# Predictions of a model fitted to DFT for real and hypothetical materials

melt-quenched amorphous arsenic-antimony (33 at.% As and 67 at.% Sb) by ML-r²SCAN+rVV10 (remark: a learned potential made the glass) -> Young's modulus (Y) 31.2 GPa
amorphous Si50N28Nb22 oxide by ML-r²SCAN+rVV10 (remark: a learned potential made the glass) -> Young's modulus (Y) 62 GPa
amorphous Zr46Si34C17B3 oxynitride with 35% N by ML-r²SCAN+rVV10 (remark: a learned potential made the glass) -> Young's modulus (Y) 121 GPa
melt-quenched amorphous Zr23.9Y12.9Si2.3O39N21.9 by ML-r²SCAN+rVV10 (remark: a learned potential made the glass) -> Young's modulus (Y) 131 GPa
melt-quenched amorphous tungsten-tellurium-sulfur (26 at.% W, 13 at.% Te and 61 at.% S) by ML-r²SCAN+rVV10 (remark: a learned potential made the glass) -> Young's modulus (Y) 36.2 GPa
amorphous Hf8Se92 by ML-r²SCAN+rVV10 (remark: a learned potential made the glass) -> Young's modulus (Y) 14.1 GPa
melt-quenched amorphous La26.3Y17.6Sr4.9O12.3N38.9 by ML-r²SCAN+rVV10 (remark: a learned potential made the glass) -> Young's modulus (Y) 65 GPa
melt-quenched amorphous Zn37.1W4.5In3.1O55.3 by ML-r²SCAN+rVV10 (remark: a learned potential made the glass) -> Young's modulus (Y) 86 GPa
melt-quenched amorphous Hf31.6Ge4.3O48.7N15.4 by ML-r²SCAN+rVV10 (remark: a learned potential made the glass) -> Young's modulus (Y) 151 GPa
melt-quenched amorphous arsenic-antimony-tellurium (22 at.% As, 14 at.% Sb and 64 at.% Te) by ML-r²SCAN+rVV10 (remark: a learned potential made the glass) -> Young's modulus (Y) 20.1 GPa
melt-quenched amorphous B:H (28 at.% H, 2.187 g/cc) by ML-r²SCAN+rVV10 (remark: a learned potential made the glass) -> Young's modulus (Y) 290 GPa
amorphous Zr60Ni29Fe11 by ML-r²SCAN (remark: a learned potential made the glass; the modulus is about 15% above a fully relaxed glass's) -> Young's modulus (Y) 75 GPa
amorphous Hf68Ba32 oxide by ML-r²SCAN+rVV10 (remark: a learned potential made the glass) -> Young's modulus (Y) 87 GPa
amorphous Fe69Zr18B8Si5 oxide by ML-r²SCAN+rVV10 (remark: a learned potential made the glass) -> Young's modulus (Y) 100 GPa
melt-quenched amorphous zinc-antimony-phosphorus (40 at.% Zn, 15 at.% Sb and 45 at.% P) by ML-r²SCAN+rVV10 (remark: a learned potential made the glass) -> Young's modulus (Y) 62 GPa
amorphous Ti45Y38Al17 oxynitride with 22% N by ML-r²SCAN+rVV10 (remark: a learned potential made the glass) -> Young's modulus (Y) 130 GPa